ML-r2SCAN with HSE06 band edges gives Hᵢ in CuO₂Y in P6₃/mmc, no. 194 (remark: further charges may be stable) a (0/+) level relative to the valence band maximum of 1.52 eV.

ML-r2SCAN gives the As₂BK₃ (0 1 0) surface in C2/c, no. 15 (from the bulk band edges) a valence band maximum below the vacuum level of 2.81 eV.

ML-r2SCAN, quasi-harmonic to first order gives P₂Rh₂Th in Pnma, no. 62 an α_V/3 at room temperature (r2SCAN) of 9.0 ppm/K.

ML-r2SCAN gives neutral Va_O in K₈O₁₄S₆U₃V₃ in Pc, no. 7 (O-rich) an E_f of 4.20 eV.

ML-r2SCAN predicts that VN on ZnS(001) has an interface energy per unit area of 0.67 J/m2.

ML-r2SCAN predicts that melt-quenched amorphous Ti₀.₄₆Al₀.₂₂La₀.₂Nb₀.₁₂O₁.₈₅ (remark: a learned potential made the glass) has a static dielectric constant of 22.4.

ML-r2SCAN gives amorphous Sb51Si26Ga23 oxide (remark: a learned potential made the glass) a static dielectric constant of 10.2.

ML-r2SCAN gives largely disordered MoCr on amorphous HfO2 (remark: a learned potential made the glass) a work per unit area to separate the interface without relaxation of 2.95 J/m2.